These calculated values have been blurred a little, so none is exact.

Going by approximate r2SCAN+rVV10 with HSE06 band edges, the hole barrier from the lower sheet into the upper for monolayer zirconium disulfide stacked on monolayer MoₓW₁₋ₓSe₂ (x = 0.5) (remark: this method failed a lab check: barrier for holes) should be about 1.9 eV.
Approximate HSE06 | the complex formed by N substituting for As and Cu substituting for Ga in cubic GaAs | transition level above valence band (0/-1) | about -0.09 eV
The electron barrier from the lower sheet into the upper for arsenene on PtO2, according to approximate r2SCAN+rVV10 with HSE06 band edges, is 1.26 eV.
In this work, the migration barrier (along [0 1 0]) for C migration by the vacancy mechanism in HfO2 (P21/c, monoclinic, on O's site, paired with a vacancy of O, charge 0) at the approximate HSE06 level is 2.47 eV.
If approximate r2SCAN+rVV10 with HSE06 band edges is used for monolayer WSTe stacked on monolayer MoSSe (remark: this method failed a lab check: barrier for holes), the resulting hole barrier from the lower sheet into the upper is -1.34 eV.
With the approximate HSE06+SOC functional, the electron barrier from the first layer into the second for the InₓAl₁₋ₓAs (x = 0.6875)–InAs₁₋ₓPₓ (x = 0.0625) heterointerface on InAs(001) works out to about -0.36 eV.
Applied to a ScCo₂ contact to germanium (001) (remark: this method failed its lab check), approximate r2SCAN with HSE06 band edges gives the electron barrier as 0.41 eV.
We consider the CdS₁₋ₓSeₓ (x = 0.375)–ZnS₁₋ₓTeₓ (x = 0.6875) heterointerface on InP(001), for which the approximate HSE06+SOC electron barrier from the first layer into the second is about 0.81 eV.
Entry for the In₀.₁₈₇₅Ga₀.₈₁₂₅P₀.₅₆₂₅Sb₀.₄₃₇₅–indium phosphide heterointerface on InP(001): approximate HSE06+SOC hole barrier from the first layer into the second = about 0.82 eV.
Estimated valence offset (film less substrate) for F-43m GaN(100) on I23 Bi12GeO20(100) (approximate r2SCAN+rVV10 with HSE06 band edges): 0.64 eV.
The segregation energy (from the interior of AlAs) that approximate r²SCAN assigns to Cd in place of Al or Ga at the interface of AlAs on GaAs(001) (1.56×10¹⁴ per cm²) is 0.01 eV.
For Ge on Al's site next to interstitial H in alpha-Al2O3 (R-3c), we find the approximate HSE06 binding energy (positive if they attract) (between neutral defects) to be about 2.68 eV.
As for Ga for Si in plane 2 (site 1, with 1 Ge and 3 Si as neighbours) at a contact of amorphous Ti0.50(Si,Ge)0.50 on Si0.5Ge0.5, sample 13, the segregation energy from the bulk with approximate HSE06+SOC comes out at about -0.4 eV.
Approximate r2SCAN+rVV10 with HSE06 band edges | monolayer bismuth tellurochloride stacked on monolayer platinum dioxide (remark: this method failed a lab check: barrier for holes) | hole barrier from the lower sheet into the upper | about -1.3 eV
The predicted electron barrier from the lower sheet into the upper for monolayer In2Se3-tet stacked on monolayer MoₓW₁₋ₓTe₂ (x = 0.25), using approximate r2SCAN+rVV10 with HSE06 band edges, is about -0.80 eV.
If you need the hole barrier for LaGe on BAs(001) (remark: this method failed its lab check), approximate r2SCAN with HSE06 band edges gives about 0.7 eV.
Here the vacancy formation energy for diffusion of Ti-site Ni via Ti vacancies in hcp Ti (P6₃/mmc) is given by approximate r²SCAN as about 2.2 eV.
